Estimates, from a fitted model

ML-estimated band-gap energy [eV]
CdO0.8Te0.2 1.17
Li0.17Na0.83AsS2 2.23
Ho3S20Sn3Tl11Zr2 1.67
NaLiZnO0.4S1.6 3.36
CsIn0.9Al0.1Sn2Se6 1.93
InMnTlTe3 (space group C2/c) 1.12
Cu1.99Zn0.824Mg0.206Sn0.99S4 1.51
Ca2ZnCu2S2O2 (space group I4/mmm) 2.75
InAs0.66Sb0.34 0.14
Cs3Sb1.55Bi0.45Cl9 2.83
Hg4CdSe4O 0.72
LiS2P (space group Fm-3m) 2.11
PdSn3Tl2Br12 2.29
CsLiH4C5O7 3.77
Ni3P1.6As0.4O8 4.49
InAlSe2 1.33
MgCsSbSe3 1.83
NiFe4BaO8 (space group Fd-3m) 1.86
Ti0.6Si2.4Fe3O10.5 2.54
CuLa0.4Er1.6O4 1.86
Cr2Rb9As5 0.49
TiCs2I2Cl4 1.45
Cs0.95Rb0.05 3.44
Ba6Mg3TlSb7 0.57